# Surrogate-model predictions for possibly hypothetical materials (not calculations)

Formula	Space group	Theory	Wavenumber ν̃ of the most intense IR line [cm-1]
Gd₄Ba₃Ge₂O₁₃	P4̄m2	ML-r2SCAN and HSE06	504
GaLaGe₂O₇	P2₁/c	ML-r2SCAN	698
Ni2Ge	Fm-3m	ML-r2SCAN	256
TaScYb₂O₆	P1̄	ML-r2SCAN	380
TaAgRb₂S₄	Fddd	ML-r2SCAN+rVV10 and r2SCAN	404
SrCaS₂O₆	P2₁/c	ML-r2SCAN	962
MgCs₇Te₅F₂₃	P1̄	ML-PBEsol+U	474
LaSbTe₃	P2₁/m	ML-r2SCAN+rVV10 and r2SCAN	92
Ga₂SeTe₂	I4₁md	ML-r2SCAN+rVV10 and r2SCAN	213
KSbF6	P42/mcm	ML-r2SCAN	611
copper(II) metaarsenite (CuAs₂O₄)	P2₁/m	ML-r2SCAN+U and HSE06	560
GaMg₂AgTe₂S₂	Cm	ML-r2SCAN+rVV10 and r2SCAN	318
RuC₂O₆	P2₁/c	ML-r2SCAN	1391
CAS2 (CaAl₂Si₂O₈)	P3̄1m	ML-r2SCAN	918
Y₂Cs₂Se₃SO₁₂	Cc	ML-r2SCAN	890
Zn₂CdSe₃	Cc	ML-r2SCAN+rVV10 and r2SCAN	198